Surrogate-model predictions

We ran estimated r²SCAN+rVV10 on HoTl(111) on Au(100) and found that its work of separation W_sep is 2.84 J m⁻². We ran estimated r²SCAN+rVV10 on Lu(0001) on In(101) and found that its work of separation W_sep is 2.42 J m⁻². When Pnma YCuS2(100) on Fdd2 Au2O3(100) is calculated with estimated r²SCAN+rVV10, the work of separation W_sep is 2.83 J m⁻². We ran estimated r²SCAN+rVV10 on Pm-3m PdCu3(100) on I41/a BaMoO4(001) (remark: this method failed a lab check: work of separation) and found that its work of separation W_sep is 0.83 J m⁻². When I4/mmm TiAl3(112) on Pnma TiSi(110) is calculated with estimated r²SCAN+rVV10, the work of separation W_sep is 2.66 J m⁻². We ran estimated r²SCAN+rVV10 on Li(110) on Fe2B(001) and found that its work of separation W_sep is 2.63 J m⁻². When Fm-3m DyH2(111) on P-3m1 SiTe2(01-11) is calculated with estimated r²SCAN+rVV10, the work of separation W_sep is 1.43 J m⁻². We ran estimated r²SCAN+rVV10 on Pnma Ba3GeO(010) on Pnma Cs2S(100) and found that its work of separation W_sep is 0.62 J m⁻². When Cd(0001) on a Na2O(110) substrate is calculated with estimated r²SCAN+rVV10 (remark: this method failed a lab check: a work of adhesion's change between two substrates), the work of separation W_sep is 0.78 J m⁻². We ran estimated r²SCAN+rVV10 on YbIn(110) on YB2(10-11) and found that its work of separation W_sep is 2.2 J m⁻². When BaTe3(001) on GeSe(001) is calculated with estimated r²SCAN+rVV10, the work of separation W_sep is 0.31 J m⁻². We ran estimated r²SCAN+rVV10 on Cr(110) on HfO2(100) (polar orthorhombic hafnia structure) (remark: this method failed a lab check: a work of adhesion's change between two substrates) and found that its work of separation W_sep is 2.21 J m⁻².